ML-r2SCAN predicts that Au1 Ir2 La1 Nb1 (space group I4̄m2) has an interband ε2 (1.25 eV) of 24.

ML-r2SCAN gives Ga18 Ir4 La3 Mo2 Ni3 (space group Pnma) an interband ε2 (1.25 eV) of 27.

ML-r2SCAN predicts that Pa2Rh2Ge15 (space group R-3m) has an interband ε2 (1.25 eV) of 38.

ML-r²SCAN+rVV10 predicts that Ca1 La1 Te1 (space group I4/mmm) has an interband ε2 (1.25 eV) of 12.